Surrogate-model predictions

formula & space group & system & theory & result \\
\hline
2H-AlN & - & substitutional C on the N site next to an extra Mn atom between lattice sites & estimated HSE06 & binding energy with pair and constituents neutral 3.09 eV \\
cubic Sc2O3 & Ia-3 & Zr_Sc-H_i complex & ML-HSE06 & binding energy (positive if they attract) (between neutral defects) 3.61 eV \\